Estimates for ideal, clean interfaces

surrogate r2SCAN+rVV10 predicts that Cmcm YGe(010) on Fm-3m PrN(100) (remark: this method failed a lab check: work of separation) has a work of separation of 1.29 J/m².
surrogate r2SCAN+rVV10 predicts that V₃Si(110) grown on SiGe(110) (remark: this method failed a lab check: work of separation) has a work of separation of 4.49 J/m².
surrogate r2SCAN+rVV10 gives SrHg(110) grown on CaBr₂(010) (remark: this method failed a lab check: work of separation) a work of separation of 0.38 J/m².
surrogate r2SCAN+rVV10 predicts that fcc Co(110) grown on BeO(112̄0) (remark: this method failed a lab check: work of separation) has a work of separation of 0.88 J/m².
surrogate r2SCAN+rVV10 predicts that WP₂(021) grown on CoSi₂(111) has a work of separation of 1.86 J/m².
surrogate r2SCAN+rVV10 gives Pm-3n Nb3Te(110) on R-3m KBiS2(10-14) (remark: this method failed a lab check: work of separation) a work of separation of 2.68 J/m².
surrogate r2SCAN+rVV10 gives I4/mmm VNi3(101) on Fm-3m Cu(111) a work of separation of 4.02 J/m².
surrogate r2SCAN+rVV10 predicts that LaS(100) grown on Zr₂Si(211) has a work of separation of 1.59 J/m².
surrogate r2SCAN+rVV10 predicts that TaO₂(100) grown on LaPd₃(111) has a work of separation of 1.7 J/m².
surrogate r2SCAN+rVV10 gives I4/mcm CoSn2(110) on Fm-3m ZrB12(111) a work of separation of 2.88 J/m².
surrogate r2SCAN+rVV10 predicts that FeAs₂(101) grown on SrHfO₃(010) has a work of separation of 1.03 J/m².
surrogate r2SCAN+rVV10 gives Ga(001) grown on Ni₂Si(101) a work of separation of 2.46 J/m².
surrogate r2SCAN+rVV10 predicts that P63/mmc Co(0001) on P21/c As2Se3(010) (remark: this method failed a lab check: work of separation) has a work of separation of 1.84 J/m².
surrogate r2SCAN+rVV10 gives Ca(001) on Si2N2O(010) (sinoite structure) (remark: this method failed its lab check) a work of separation of 2.39 J/m².
surrogate r2SCAN+rVV10 gives FeSi-type RhSi(001) covered by Ir(111) (remark: this method has passed no lab check, and failed one on pairs that react) a work of separation of 3.67 J/m².
surrogate r2SCAN+rVV10 predicts that Al(111) grown on CuTe(001) has a work of separation of 0.45 J/m².
surrogate r2SCAN+rVV10 predicts that LaPt₂(100) grown on Ru₂Si(001) has a work of separation of 3.11 J/m².
surrogate r2SCAN+rVV10 gives Mg₂NF(001) grown on NaBr(100) a work of separation of 0.63 J/m².
surrogate r2SCAN+rVV10 predicts that P4/n SrBr2(100) on P63/mmc YCuO2(10-10) has a work of separation of 1.07 J/m².
surrogate r2SCAN+rVV10 gives Pnnm Pd2B(101) on P42/nmc ZrO2(100) (remark: this method failed a lab check: work of separation) a work of separation of 1.14 J/m².
surrogate r2SCAN+rVV10 predicts that YRh₂(110) grown on CaGeN₂(001) (remark: this method failed a lab check: work of separation) has a work of separation of 2.82 J/m².
surrogate r2SCAN+rVV10 predicts that SrNb₄O₆(001) grown on AuSn(101̄0) has a work of separation of 1.08 J/m².
surrogate r2SCAN+rVV10 predicts that Pt₂Si₃(0001) grown on TiGe₂(001) has a work of separation of 2.61 J/m².
surrogate r2SCAN+rVV10 predicts that P2/c ScNbO4(110) on I-43d Sc4C3(110) has a work of separation of 2.45 J/m².
surrogate r2SCAN+rVV10 predicts that CuGaO₂(011̄2) grown on Cu₂ZnSiS₄(010) has a work of separation of 0.69 J/m².
surrogate r2SCAN+rVV10 gives Ti(0001) grown on PbI₂(0001) [4H polytype] (remark: this method failed a lab check: work of separation) a work of separation of 1.51 J/m².
surrogate r2SCAN+rVV10 gives PrPt₂(110) grown on BaSe(100) (remark: this method failed a lab check: work of separation) a work of separation of 1.14 J/m².
surrogate r2SCAN+rVV10 predicts that Nb(110) grown on NdZn(100) has a work of separation of 2.94 J/m².
surrogate r2SCAN+rVV10 predicts that Na(100) grown on Ir₄Si₅(001) has a work of separation of 1.43 J/m².
surrogate r2SCAN+rVV10 gives Nb₅Se₄(110) grown on Ni₃C(101̄4) a work of separation of 2.38 J/m².
surrogate r2SCAN+rVV10 gives HoAuSn(110) grown on rhombohedral LaAlO₃(112̄0) a work of separation of 1.55 J/m².
surrogate r2SCAN+rVV10 gives Cu₂SiSe₃(010) grown on Ca₃WO₆(010) a work of separation of 1.46 J/m².